# A fitted model's guesses for materials that may not exist (not simulated directly)

Rb2AlO3 (Cmce) | ML-HSE06 | electronic permittivity: 2.58